Surrogate-model predictions

When Tc(0001) [P63/mmc]/ZrSe3(001) [P21/m] is calculated with ML-predicted r2SCAN+rVV10 (remark: this method failed a lab check: work of separation), the interface separation energy is 1.83 J/m².
We ran ML-predicted r2SCAN+rVV10 on Pd3Te2(010) [Cmcm]/Au(111) [Fm-3m] and found that its interface separation energy is 1.82 J/m².
When Ta3B2(100) [P4/mbm]/MgPd(100) [Pm-3m] is calculated with ML-predicted r2SCAN+rVV10, the interface separation energy is 4.61 J/m².
When Li3As(0001) [P63/mmc]/SnTe(111) [Fm-3m] is calculated with ML-predicted r2SCAN+rVV10, the interface separation energy is 0.72 J/m².
We ran ML-predicted r2SCAN+rVV10 on YbIn(111) [Pm-3m]/NbAu2(10-10) [P6/mmm] and found that its interface separation energy is 3.2 J/m².
When RuAl(100) [Pm-3m]/LuNbO4(110) [C2/c] is calculated with ML-predicted r2SCAN+rVV10 (remark: this method failed a lab check: work of separation), the interface separation energy is 1.72 J/m².
We ran ML-predicted r2SCAN+rVV10 on Sn(100) [I41/amd]/Pd3S(001) [Cmcm] and found that its interface separation energy is 2.59 J/m².
When LaGaO3(100) [Pnma]/PrScO3(100) [Pnma] is calculated with ML-predicted r2SCAN+rVV10, the interface separation energy is 3 J/m².
When Fm-3m NdTe(100) on Pm-3m AuZn(100) is calculated with ML-predicted r2SCAN+rVV10, the interface separation energy is 1.67 J/m².
We ran ML-predicted r2SCAN+rVV10 on ZnGa2O4(110) [Fd-3m]/Rh2S3(001) [Pbcn] and found that its interface separation energy is 1.36 J/m².
We ran ML-predicted r2SCAN+rVV10 on Cs(110) [Im-3m]/Co2Si(101) [Pnma] and found that its interface separation energy is 1.12 J/m².
We ran ML-predicted r2SCAN+rVV10 on P6/mmm La10Si8O3(10-10) on Pm-3n Cr3Si(100) and found that its interface separation energy is 2.92 J/m².
We ran ML-predicted r2SCAN+rVV10 on LaSn3(100) [Pm-3m]/YSF(0001) [P63/mmc] (remark: this method failed a lab check: work of separation) and found that its interface separation energy is 0.92 J/m².
When NiSi2(110) [Fm-3m]/BaF2(111) [Fm-3m] is calculated with ML-predicted r2SCAN+rVV10 (remark: this method failed a lab check: work of separation), the interface separation energy is 0.39 J/m².
When TiAlN2(001) [P4/mmm] [rock salt (100)]/ScAl3(110) [Pm-3m] is calculated with ML-predicted r2SCAN+rVV10, the interface separation energy is 2.17 J/m².
When InSe(0001) [R3m]/InP(110) [F-43m] is calculated with ML-predicted r2SCAN+rVV10, the interface separation energy is 0.2 J/m².
When NiF2(100) [P42/mnm]/MgSe2(100) [Pa-3] is calculated with ML-predicted r2SCAN+rVV10, the interface separation energy is 0.8 J/m².
When C2/m CoGe(110) on I41/amd TiO2(112) is calculated with ML-predicted r2SCAN+rVV10 (remark: this method failed a lab check: work of separation), the interface separation energy is 0.89 J/m².
We ran ML-predicted r2SCAN+rVV10 on Pm-3m TbMg(110) on P42/nmc Nb4O5(100) and found that its interface separation energy is 2.94 J/m².
We ran ML-predicted r2SCAN+rVV10 on TeO3(10-11) [R-3c]/Na3P(10-10) [P63/mmc] and found that its interface separation energy is 2.36 J/m².
We ran ML-predicted r2SCAN+rVV10 on Pnnm CuSe2(010) on Pnma IrSi(101) and found that its interface separation energy is 1.3 J/m².
When Y(0001) on top of SiO2(110) (rutile type) is calculated with ML-predicted r2SCAN+rVV10 (remark: this method failed a lab check: a work of adhesion's change between two substrates), the work of interfacial separation per unit area is 2.08 J/m².
When Ta(110) [Im-3m]/FeCo(110) [Pm-3m] is calculated with ML-predicted r2SCAN+rVV10, the interface separation energy is 5.17 J/m².
When Pt(110) [Fm-3m]/TiS3(10-1) [P21/m] is calculated with ML-predicted r2SCAN+rVV10 (remark: this method failed a lab check: work of separation), the interface separation energy is 1.99 J/m².